Neither calculated nor measured, every value below is a machine-learned model's estimate of what the named method would find. Some random noise has been added.

As for selenium substituting for nitrogen paired with tin substituting for boron in hexagonal BN, the binding energy (positive if they attract) (between neutral defects) with ML-HSE06 comes out at about 3.14 eV.
In the case of 1L MoSe2 containing a single O adatom and a single B atom replacing Mo as nearest neighbours, the binding energy (drop in energy from two distant neutral defects to one neutral pair) from ML-HSE06 is 1.7 eV.
For the pairing energy (neutral pair from neutral constituents, > 0 is attractive) for a vacancy of Mg next to Zn on Mg's site in MgO (Fm-3m), the ML-HSE06 value is 0.15 eV.
As for Re_In–B_In in cubic diindium trioxide, the pairing energy for neutral pair from neutral constituents (> 0 is attractive) with ML-HSE06 comes out at 0.6 eV.
Applied to the Sb-Sb pair (Sb_In–Sb_In) in bixbyite indium(III) oxide (Ia-3), ML-HSE06 gives the E_bind for neutral pair from neutral constituents (positive if bound) as -0.9 eV.
With ML-HSE06, the defect binding energy (pair and separate parts all uncharged, positive means bound) for a complex of one Cr atom adsorbed on the sheet and the Bi-on-W substitution at nearest-neighbour separation in 1L WS2 is 5.7 eV.
What does ML-HSE06 give for the complex binding energy for neutral defects (positive means attraction) of a pair made of a missing arsenic atom and interstitial zinc (V_As–Znᵢ) in zincblende BAs? 4.5 eV.
When the barium–titanium complex (Ba_Ga–Ti_Ga) in monoclinic Ga2O3 is treated with ML-HSE06, the binding energy E_b for neutral defects (> 0 is attractive) is 3.45 eV.
The value we adopt for the ML-HSE06 binding energy (neutral pair relative to its separate neutral parts, positive if bound) of 1L MoS2 containing one N atom adsorbed on the sheet and the S vacancy as nearest neighbours is 4.03 eV.
This section concerns the Ti-vacancy pair (Ti_{Ga}–Vac_{Zn}) in IGZO (P2/m, ordered arrangement of the alloy atoms), whose pairing energy for neutral pair from neutral constituents (isolated defects minus complex) in ML-HSE06 is about 2.7 eV.
Note that the ML-HSE06 binding energy (positive if they attract) (between neutral defects) for a pair made of the vanadium interstitial and bromine incorporated on the oxygen sublattice in rutile (titanium(IV) oxide) is -0.8 eV.
ML-HSE06 pair binding energy (neutral pair from neutral constituents, positive = bound) for a platinum interstitial neighboring a hydrogen substitutional on selenium in ZnSe: 3.2 eV.
